Estimated by a model fitted to DFT

ML-HSE06 predicts that the F–S complex (F_O–S_O) in ferroelectric orthorhombic HfO2 has a pairing energy for EF at midgap (isolated defects minus complex) of 0.22 eV.